{"formula": "Al₃Sc(111)/Ca-terminated CaSnO₃(010) (orthorhombic perovskite type)", "xc": "ML-r2SCAN+rVV10 with HSE06 band edges", "electron barrier [eV]": 0.03}
{"formula": "DyNi₃Be₂", "sg": "P6/mmm, No. 191", "xc": "ML-r2SCAN+rVV10", "shear modulus [GPa]": 89}
{"formula": "amorphous 52.2Sc₂O₃–21.7La₂O₃–26.1HfO₂ (mol%)", "xc": "ML-r2SCAN with HSE06's shift", "remark": "a learned potential made the glass; this method failed a lab check", "predicted Tauc gap [eV]": 5.37}
{"formula": "SbSi₁₅F₆₄", "sg": "P4̄3m, No. 215", "xc": "ML-DFT (r2SCAN)", "remark": "without LO-TO splitting", "highest zone-center phonon [cm-1]": 965}
{"formula": "Li₆Nb₃Ni₃O₁₄", "sg": "I4̄2m, No. 121", "case": "fluorine-on-oxygen substitution, under the most favorable growth conditions for the defect", "xc": "ML-r2SCAN with HSE06 band edges", "remark": "further charges may be stable", "formation energy with Fermi level in mid gap [eV]": -0.10}
{"formula": "K3OCl", "sg": "Pm-3m", "case": "temperature: 300", "xc": "ML-DFT (r2SCAN)", "mean lattice thermal conductivity with one isotope of each element at 300 K by the Boltzmann equation in r2SCAN [W/(m K)]": 1.09}
{"formula": "Sc₂PtTe₄", "sg": "C2/m, No. 12", "xc": "ML-r2SCAN+rVV10", "plasma frequency [eV]": 1.91}
{"formula": "MgZr₂N₂(011̄5) surface", "sg": "R3̄m, No. 166", "xc": "ML-r2SCAN+rVV10", "work function [eV]": 3.20}